# A fitted model's guesses (not simulated directly)

Formula  Space group  Method  Result
orthorhombic YRhIn  Pnma  ML-r²SCAN  maximum Drude plasma frequency 4.63 eV
monoclinic Ag2Zn4Ga  C2/m  ML-r²SCAN  second-order elastic constant C11 137 GPa
tetragonal Mn5SiAgBMo5Pd  P4/mmm  ML-r²SCAN  ε2 at 2 eV excluding the intraband (Drude) term 28.9
LiNpF6  P4  ML-r²SCAN+rVV10  hole effective mass along [001] 26.7 mₑ